Neural-network predictions for real and hypothetical materials (not first-principles results)

formula & method & remark & ε(0) \\
\hline
amorphous Te51Al37Mo12 oxide & ML-r2SCAN & a learned potential made the glass & 13 \\
a-(Ta2O5)0.587(TiO2)0.413 & ML-r2SCAN & a learned potential made the glass & 21 \\